These calculated values have been blurred a little, so none is exact

4H-SiC [P63mc], Sc on Si's site next to a vacancy of Si / approximate HSE (remark: Sc_Si–v_Si(0) can rearrange into a lower defect; the host may rearrange around Sc_Si–v_Si(0); Sc_Si–v_Si(-1) can rearrange into a lower defect; Sc_Si–v_Si can rearrange into a lower defect) / trap level E<sub>t</sub> − E<sub>v</sub> (-/0): 1.52 eV